Surrogate-model predictions for possibly hypothetical materials.

Calculations on As3CoO9 (#2) with ML-r²SCAN yield an elastic modulus c44 of 49.1 GPa.

With ML-r²SCAN, we obtain for LaNiRhSbSi (#129) an elastic modulus c44 of 71.7 GPa.

With ML-r²SCAN, we obtain for Ca3Al4Ga4 (Immm) an elastic modulus c44 of 37.8 GPa.

With ML-r²SCAN, we obtain for BiCaCr2O6 (#146) an elastic modulus c44 of 89.8 GPa.

Calculations on Sn(SeO4)2 (tin(IV) selenate) (#14) with ML-r²SCAN yield an elastic modulus c44 of 25.8 GPa.

With ML-r²SCAN, we obtain for Au2SeSr4 (#139) an elastic modulus c44 of 9.8 GPa.

With ML-r²SCAN, we obtain for Mg6MnPd2O12 (Fmm2) an elastic modulus c44 of 79.6 GPa.

With ML-r²SCAN, we obtain for Ni3B (trinickel boride) (#82) an elastic modulus c44 of 94.9 GPa.